Estimated by a model fitted to DFT

Task: estimate the surrogate r2SCAN+rVV10 result for the MgO(100)/NaScO<sub>2</sub>(10-14) interface.
Answer: interface separation energy 0.59 J/m2

Q: What does surrogate r2SCAN+rVV10 give for Pm-3m TmAu(100) on P4/mmm TiAl(110)?
A: The interface separation energy is 2.82 J/m2.